film of Al3Sc (111) on Li2O (111) | ML-r2SCAN+rVV10 (remark: this method failed a lab check) | work of separation: 0.51 J/m²
Rh(001) on W-ended W2B(001) (CuAl2 structure) | ML-r2SCAN+rVV10 (remark: this method failed a lab check) | work of separation: 6.38 J/m²
film of Sn (100) on GaPO4 (01−12) | ML-r2SCAN+rVV10 (remark: this method failed a lab check) | work of separation: 0.50 J/m²
film of TiN (001) on MgGa2O4 (001) | ML-r2SCAN+rVV10 (remark: this method failed a lab check) | work of separation: 1.25 J/m²
film of Na (110) on corundum-structured Al2O3 (01−12) | ML-r2SCAN+rVV10 (remark: this method failed a lab check) | work of separation: 0.76 J/m²
film of W (110) on Li3PO4 (110) | ML-r2SCAN+rVV10 (remark: this method failed a lab check) | work of separation: 0.64 J/m²
film of Ni (111) on Bi2O3 (010) | ML-r2SCAN+rVV10 (remark: this method failed a lab check) | work of separation: 1.04 J/m²
film of Al3Sc (111) on PtCoO2 (01−12) | ML-r2SCAN+rVV10 (remark: this method failed a lab check) | work of separation: 3.10 J/m²
film of Zn (0001) on Si-terminated V3Si (111) | ML-r2SCAN+rVV10 (remark: this method failed a lab check) | work of separation: 2.65 J/m²
Au(111) on N-ended Ti3AlN(001) (antiperovskite structure) | ML-r2SCAN+rVV10 (remark: this method failed a lab check) | work of separation: 2.62 J/m²
film of AgMg (110) on ZnAl2O4 (001) | ML-r2SCAN+rVV10 (remark: this method failed a lab check) | work of separation: 1.01 J/m²
RuAl(110) on RuSi(110) (caesium chloride structure) | ML-r2SCAN+rVV10 (remark: this method failed a lab check) | work of separation: 4.24 J/m²
film of Ti (0001) on Mo-terminated MoB2 (0001) | ML-r2SCAN+rVV10 (remark: this method failed a lab check) | work of separation: 5.42 J/m²
film of Sn (100) on LiYF4 (101) | ML-r2SCAN+rVV10 (remark: this method failed a lab check) | work of separation: 0.28 J/m²
film of Zn (0001) on BaWO4 (101) | ML-r2SCAN+rVV10 (remark: this method failed a lab check) | work of separation: 0.46 J/m²
film of Sn (100) on RuSi (110) | ML-r2SCAN+rVV10 (remark: this method failed a lab check) | work of separation: 1.75 J/m²
film of CuAu (101) on BeAl2O4 (101) | ML-r2SCAN+rVV10 (remark: this method failed a lab check) | work of separation: 0.99 J/m²
film of Na (110) on YF3 (001) | ML-r2SCAN+rVV10 (remark: this method failed a lab check) | work of separation: 0.57 J/m²
film of Rh (111) on ZnTiO3 (10−14) | ML-r2SCAN+rVV10 (remark: this method failed a lab check) | work of separation: 1.50 J/m²
Os(0001) on Si-ended Ti3SiC2(0001) (312 MAX structure) | ML-r2SCAN+rVV10 (remark: this method failed a lab check) | work of separation: 4.66 J/m²
film of Ti (0001) on ZnTiO3 (10−14) | ML-r2SCAN+rVV10 (remark: this method failed a lab check) | work of separation: 3.43 J/m²
film of Pd (001) on TiC (001) | ML-r2SCAN+rVV10 (remark: this method failed a lab check) | work of separation: 3.29 J/m²
film of Mo (110) on VN (001) | ML-r2SCAN+rVV10 (remark: this method failed a lab check) | work of separation: 3.07 J/m²
film of Pt (111) on NbC (001) | ML-r2SCAN+rVV10 (remark: this method failed a lab check) | work of separation: 3.26 J/m²
film of Ag (111) on rutile-structured GeO2 (101) | ML-r2SCAN+rVV10 (remark: this method failed a lab check) | work of separation: 1.05 J/m²
Mg(0001) on LaScO3(010) (orthorhombic perovskite structure) | ML-r2SCAN+rVV10 (remark: this method failed a lab check) | work of separation: 1.41 J/m²
CuAu(101) on ZrC(001) (rock salt structure) | ML-r2SCAN+rVV10 (remark: this method failed a lab check) | work of separation: 2.21 J/m²
film of Ag (001) on LiTaO3 (10−10) | ML-r2SCAN+rVV10 (remark: this method failed a lab check) | work of separation: 0.64 J/m²
film of NiAl (110) on CaSnO3 (001) | ML-r2SCAN+rVV10 (remark: this method failed a lab check) | work of separation: 2.05 J/m²
Pb(001) on OsO2(110) (rutile structure) | ML-r2SCAN+rVV10 (remark: this method failed a lab check) | work of separation: 1.52 J/m²
film of Os (0001) on Mg-terminated KMgF3 (001) | ML-r2SCAN+rVV10 (remark: this method failed a lab check) | work of separation: 0.56 J/m²
film of Pt3Sn (111) on MoB (112) | ML-r2SCAN+rVV10 (remark: this method failed a lab check) | work of separation: 3.51 J/m²